According to ML-DFT (r2SCAN), trigonal Bi2SbN2O4F18 (P31m, No. 157) has an electronic contribution to the dielectric constant from r2SCAN of 2.4.
According to ML-DFT (r2SCAN), tetragonal AgCd2BS4 (I-4, No. 82) has an electronic contribution to the dielectric constant from r2SCAN of 6.2.
According to ML-HSE06, on the structure from r²SCAN, MgZn5Co3IrO12 (P21) has a high-frequency dielectric constant of 5.1.
At the ML-hybrid DFT (HSE06) level, orthorhombic ordered Ga0.5Al0.5Cl2 (Pnna, No. 52) shows a high-frequency dielectric constant of 3.1.
According to ML-r²SCAN+U and HSE06, In2CrH2F8 (C2/m) has a high-frequency dielectric constant of 2.4.
According to ML-hybrid DFT (HSE06), RbYIn2B4CN6 (R-3m) has a high-frequency dielectric constant of 4.5.
At the ML-DFT (r2SCAN) level, triclinic RbZnB3O6 (P-1, No. 2) shows a high-frequency dielectric constant of 2.5.
At the ML-DFT (r2SCAN) level, NiTiO3 (C2/m) shows a high-frequency dielectric constant of 5.5.
At the ML-hybrid DFT (HSE06) level, monoclinic Cu2Mg13O16 (C2/m, No. 12) shows a high-frequency dielectric constant of 3.7.
According to ML-DFT (r2SCAN), Be4Cr4TeSe3O6 (Iba2) has a high-frequency dielectric constant of 7.6.
According to ML-DFT (r2SCAN), Tl3GeTe3 (R-3) has an electronic contribution to the dielectric constant from r2SCAN of 13.
According to ML-hybrid DFT (HSE06), orthorhombic BaHgGeSe4 (Ama2, No. 40) has a high-frequency dielectric constant of 6.1.
According to ML-DFT (r2SCAN), tetragonal ordered ZnTe0.125Se0.25S0.625 (I-4, No. 82) has an electronic contribution to the dielectric constant from r2SCAN of 6.0.
At the ML-DFT (r2SCAN) level, rhombohedral AgMg6AlPb8(BO3)16 (R-3, No. 148) shows an electronic contribution to the dielectric constant from r2SCAN of 4.0.
According to ML-DFT (r2SCAN), triclinic Sr8Y6Cu4Se19 (P-1, No. 2) has an electronic contribution to the dielectric constant from r2SCAN of 6.4.
At the ML-DFT (r2SCAN) level, tetragonal Cu2MgGeSe4 (I-4, No. 82) shows an electronic contribution to the dielectric constant from r2SCAN of 10.
According to ML-hybrid DFT (HSE06), trigonal Ti2CO6 (P-31m, No. 162) has a high-frequency dielectric constant of 5.3.
At the ML-DFT (r2SCAN) level, tetragonal LiMg6NiO8 (I4/mmm, No. 139) shows a high-frequency dielectric constant of 4.3.
According to ML-hybrid DFT (HSE06), monoclinic SrSnO2 (P21/c, No. 14) has a high-frequency dielectric constant of 4.6.
At the ML-r²SCAN and r²SCAN+rVV10 level, monoclinic Mo3S7 (Cm, No. 8) shows a high-frequency dielectric constant of 10.
According to ML-r²SCAN+U and HSE06, RbMgZrF7 (Cmcm) has a high-frequency dielectric constant of 2.1.
According to ML-hybrid DFT (HSE06), tetragonal K4Lu3Tl2In3Ag6S17 (I-4, No. 82) has a high-frequency dielectric constant of 5.6.
At the ML-hybrid DFT (HSE06) level, orthorhombic HfTa3O6 (Pnma, No. 62) shows a high-frequency dielectric constant of 7.2.
At the ML-r²SCAN and r²SCAN+rVV10 level, rhombohedral La3YO6 (R-3, No. 148) shows a high-frequency dielectric constant of 3.9.